Estimates from a network trained on simulations for known or invented materials:

ML-r2SCAN meta-GGA run on monoclinic LiSi8As3 (space group P2_1/m, No. 11) finished: enthalpy of formation = -0.11 eV per atom
ML-r2SCAN meta-GGA run on tetragonal Nb2S (space group P4/nmm, No. 129) finished: enthalpy of formation = -0.77 eV per atom
ML-r2SCAN meta-GGA run on tetragonal V5AsY2 (space group P-4m2, No. 115) finished: enthalpy of formation = -0.23 eV per atom
ML-r2SCAN meta-GGA run on triclinic Sc2V4Co5Cu3Rh3 (space group P-1, No. 2) finished: enthalpy of formation = -0.23 eV per atom
ML-r2SCAN+U run on Ti3Mn3GaCu4O11 (space group R-3m) finished: enthalpy of formation = -2.11 eV per atom
ML-r2SCAN+rVV10 run on monoclinic RbBiBr4 (space group C2/c, No. 15) finished: enthalpy of formation = -1.22 eV per atom
ML-r2SCAN meta-GGA run on orthorhombic Y5Sn4Ge4 (space group Pmm2, No. 25) finished: enthalpy of formation = -0.71 eV per atom
ML-r2SCAN meta-GGA run on rhombohedral MgMnIr2 (space group R-3m, No. 166) finished: enthalpy of formation = -0.34 eV per atom